Machine-learning estimates, not calculations

At the surrogate r2SCAN+rVV10 level, cubic Pd (111) on top of tetragonal Ca₄Sb₂O (001) (remark: this method failed a lab check: work of separation) shows a work of interfacial separation of 2.15 J/m2. According to surrogate r2SCAN+rVV10, Pm-3m LiTl(110) on I4/mcm CuAl2(110) has a work of interfacial separation of 1.43 J/m2. According to surrogate r2SCAN+rVV10, tetragonal CuAlS₂ (110) on top of orthorhombic CaTiO₃ (001) has a work of interfacial separation of 1.32 J/m2. At the surrogate r2SCAN+rVV10 level, hexagonal MoP (0001) on top of W (110) (Pm3̄n) shows a work of interfacial separation of 5.3 J/m2. At the surrogate r2SCAN+rVV10 level, the Tl (0001)/Sr-ended SrZrO₃ (101) interface (remark: this method failed a lab check: a work of adhesion's change between two substrates) shows a work of separation (WoS) of 0.62 J/m2. At the surrogate r2SCAN+rVV10 level, cubic K (100) on top of cubic SrTe (100) (remark: this method failed a lab check: work of separation) shows a work of interfacial separation of 0.25 J/m2. According to surrogate r2SCAN+rVV10, Pm-3m RuAl(111) on Fm-3m HoTe(100) has a work of interfacial separation of 2.69 J/m2. According to surrogate r2SCAN+rVV10, tetragonal CaCrO₄ (110) on top of orthorhombic Ag₂SeO₄ (001) has a work of interfacial separation of 0.9 J/m2. According to surrogate r2SCAN+rVV10, orthorhombic Cu₃Al (100) on top of tetragonal ZnF₂ (100) (remark: this method failed a lab check: work of separation) has a work of interfacial separation of 1.1 J/m2. According to surrogate r2SCAN+rVV10, cubic MgS (100) on top of cubic PbTe (100) has a work of interfacial separation of 0.34 J/m2. According to surrogate r2SCAN+rVV10, cubic Fe₃O₄ (100) on top of cubic NiAl (110) has a work of interfacial separation of 1.81 J/m2. At the surrogate r2SCAN+rVV10 level, cubic TiW (100) [bcc (100)] on top of cubic YRh₂ (111) shows a work of interfacial separation of 3.95 J/m2. At the surrogate r2SCAN+rVV10 level, P-6m2 TaN(10-10) on P42/mnm TiO2(110) (remark: this method failed a lab check: work of separation) shows a work of interfacial separation of 1.2 J/m2. At the surrogate r2SCAN+rVV10 level, hexagonal MoN (101̄0) on top of cubic Ge (100) (remark: this method failed a lab check: work of separation) shows a work of interfacial separation of 2.07 J/m2. At the surrogate r2SCAN+rVV10 level, hexagonal ScB₂ (112̄0) on top of orthorhombic PdS₂ (001) (remark: this method failed a lab check: work of separation) shows a work of interfacial separation of 2 J/m2. At the surrogate r2SCAN+rVV10 level, tetragonal AgAlS₂ (101) on top of tetragonal ZnGeAs₂ (100) shows a work of interfacial separation of 0.86 J/m2. According to surrogate r2SCAN+rVV10, cubic ZrC (100) on top of tetragonal Ag₂BaGeS₄ (001) (remark: this method failed a lab check: work of separation) has a work of interfacial separation of 0.93 J/m2. According to surrogate r2SCAN+rVV10, P-3m1 La2O2Se(0001) on I4/mcm TlSe(100) has a work of interfacial separation of 0.41 J/m2. According to surrogate r2SCAN+rVV10, cubic TaN (100) on top of tetragonal In (110) has a work of interfacial separation of 1.23 J/m2. According to surrogate r2SCAN+rVV10, cubic PmPo (100) on top of tetragonal NbGa₃ (101) has a work of interfacial separation of 1.65 J/m2. At the surrogate r2SCAN+rVV10 level, cubic CoSi₂ (111) on top of trigonal CaMg₂As₂ (101̄1) (remark: this method failed a lab check: work of separation) shows a work of interfacial separation of 1.03 J/m2. At the surrogate r2SCAN+rVV10 level, P63/mmc AuSn(10-11) on Fm-3m ErSb(100) shows a work of interfacial separation of 1.3 J/m2. At the surrogate r2SCAN+rVV10 level, trigonal Ta₂C (101̄0) on top of orthorhombic BaGeO₃ (001) (remark: this method failed a lab check: work of separation) shows a work of interfacial separation of 1.46 J/m2. According to surrogate r2SCAN+rVV10, tetragonal ThOS (001) on top of orthorhombic Bi₂TeO₅ (100) has a work of interfacial separation of 0.56 J/m2. At the surrogate r2SCAN+rVV10 level, cubic MgPd (110) on top of tetragonal MgSb₂O₆ (001) (remark: this method failed a lab check: work of separation) shows a work of interfacial separation of 3.26 J/m2. According to surrogate r2SCAN+rVV10, cubic Pt (111) on top of tetragonal TaTe₄ (100) has a work of interfacial separation of 1.62 J/m2. At the surrogate r2SCAN+rVV10 level, orthorhombic Mo₂C (010) on top of orthorhombic GdAlO₃ (110) (remark: this method failed a lab check: work of separation) shows a work of interfacial separation of 2.32 J/m2. At the surrogate r2SCAN+rVV10 level, tetragonal TiH₂ (101) on top of cubic GaP (110) (remark: this method failed a lab check: work of separation) shows a work of interfacial separation of 1.15 J/m2. At the surrogate r2SCAN+rVV10 level, orthorhombic HfSi (210) on top of cubic ZrN (100) shows a work of interfacial separation of 1.73 J/m2. At the surrogate r2SCAN+rVV10 level, cubic Pd (100) on top of orthorhombic BiInO₃ (100) (remark: this method failed a lab check: work of separation) shows a work of interfacial separation of 1.65 J/m2. At the surrogate r2SCAN+rVV10 level, R32 Ni3Se2(10-11) on C2/c CaGa4O7(100) (remark: this method failed a lab check: work of separation) shows a work of interfacial separation of 0.92 J/m2. According to surrogate r2SCAN+rVV10, hexagonal Na₃Sb (0001) on top of rhombohedral Bi₂Te₃ (0001) has a work of interfacial separation of 0.48 J/m2.